compound	functional	remark	electron barrier [eV]
CoGa3/Si(100) metal-semiconductor junction, with C segregated at the interface	ML-r2SCAN with HSE06 band edges	this method failed a lab check	0.5
ZrSi on CdS(000-1)	ML-r2SCAN with HSE06 band edges	this method failed a lab check	0.4
YPd3/Si(110) metal-semiconductor junction, with Ti segregated at the interface	ML-r2SCAN with HSE06 band edges	this method failed a lab check	0.5
LaB6/AlGaN2(0001) metal-semiconductor junction	ML-r2SCAN with HSE06 band edges	this method failed a lab check	0.7
V2Ga5 on BP(110)	ML-r2SCAN with HSE06 band edges	this method failed a lab check	1.4
TaMoN on AlN(0001)	ML-r2SCAN with HSE06 band edges	this method failed a lab check	2.8
Ti3Pd5/GaP(100) metal-semiconductor junction	ML-r2SCAN with HSE06 band edges	this method failed a lab check	1.1
YIr/Cd2SeTe(001) metal-semiconductor junction	ML-r2SCAN with HSE06 band edges	this method failed a lab check	-0.2
BeCo on GaP(001)	ML-r2SCAN with HSE06 band edges	this method failed a lab check	1.2
Ni3Sn4 on 6H-SiC(0001)	ML-r2SCAN with HSE06 band edges	this method failed a lab check	1.2
MoNi4/6H-SiC(000-1) metal-semiconductor junction	ML-r2SCAN with HSE06 band edges	this method failed a lab check	1.1
HfN/Ge(110) metal-semiconductor junction	ML-r2SCAN with HSE06 band edges	this method failed a lab check	0.7
Ni2B/Si(110) metal-semiconductor junction	ML-r2SCAN with HSE06 band edges	this method failed a lab check	0.5
PtZn on β-Ga2O3(100)	ML-r2SCAN with HSE06 band edges	this method failed a lab check	0.5
NbIr3 on GaN(000-1)	ML-r2SCAN with HSE06 band edges	this method failed a lab check	1.3
Hf2Si/Cd2SeTe(001) metal-semiconductor junction	ML-r2SCAN with HSE06 band edges	this method failed a lab check	0.0
ScNi2/ZnO(0001) metal-semiconductor junction	ML-r2SCAN with HSE06 band edges	this method failed a lab check	-0.6
Rh2P/Si(110) metal-semiconductor junction	ML-r2SCAN with HSE06 band edges	this method failed a lab check	0.5
Ti5Si3/α-Ga2O3(0001) metal-semiconductor junction	ML-r2SCAN with HSE06 band edges	this method failed a lab check	0.0
Ta2B/GaAs(100) metal-semiconductor junction	ML-r2SCAN with HSE06 band edges	this method failed a lab check	0.6
Ni/AlGaN2(000-1) metal-semiconductor junction	ML-r2SCAN with HSE06 band edges	this method failed a lab check	2.2
Tb/AlGaN2(000-1) metal-semiconductor junction	ML-r2SCAN with HSE06 band edges	this method failed a lab check; 4f levels left out	1.6
C49-TiSi2/c-BN(001) metal-semiconductor junction	ML-r2SCAN with HSE06 band edges	this method failed a lab check	3.1
Ca5Si3 on AlGaN2(0001)	ML-r2SCAN with HSE06 band edges	this method failed a lab check	1.0
IrSi/diamond(110) metal-semiconductor junction	ML-r2SCAN with HSE06 band edges	this method failed a lab check	4.5
HfW2/AlSb(001) metal-semiconductor junction	ML-r2SCAN with HSE06 band edges	this method failed a lab check	0.9
Pd2Ge on ZnS(001)	ML-r2SCAN with HSE06 band edges	this method failed a lab check	1.7
ScPt/InP(100) metal-semiconductor junction	ML-r2SCAN with HSE06 band edges	this method failed a lab check	0.2
VIr3/AlSb(110) metal-semiconductor junction	ML-r2SCAN with HSE06 band edges	this method failed a lab check	1.0
ScIn3/Cd2SeTe(110) metal-semiconductor junction	ML-r2SCAN with HSE06 band edges	this method failed a lab check	-0.3
ZrRuSi/AlGaAs2(001) metal-semiconductor junction	ML-r2SCAN with HSE06 band edges	this method failed a lab check	0.8
Hf5Sn3 on Si(001), with segregated P	ML-r2SCAN with HSE06 band edges	this method failed a lab check	0.3